# Estimates from a network trained on simulations for real and hypothetical materials

Compound, Method, Remark, Form. energy [eV per atom]
amorphous Al55Mg36Si9 oxide, ML-DFT (r2SCAN), a learned potential made the glass, -3.02
Sb₃₀Te₄₀Se₅S₂₅ glass, ML-r2SCAN+D3, a learned potential made the glass, -0.07
amorphous Se41S59, ML-r2SCAN+D3, a learned potential made the glass, 0.06
92.5SiO₂·7.5La₂O₃ glass, ML-DFT (r2SCAN), a learned potential made the glass, -3.03